Estimates for ideal, clean interfaces

ML-r2SCAN+rVV10 run on hexagonal pentatitanium trisilicide (101̄1) with a bcc sodium(110) overlayer finished: work of separation = 1.15 J/m²
ML-r2SCAN+rVV10 run on orthorhombic CaTi₂O₄(001) with a C15 YNi₂(100) overlayer finished: work of separation = 2.09 J/m²
ML-r2SCAN+rVV10 run on R-3m HgIn(01-12) on R-3c MgCO3(10-14) (remark: this method failed a lab check: work of separation) finished: work of separation = 0.38 J/m²
ML-r2SCAN+rVV10 run on Imma BaAg2(011) on F-43m BP(110) (remark: this method failed a lab check: work of separation) finished: work of separation = 1.26 J/m²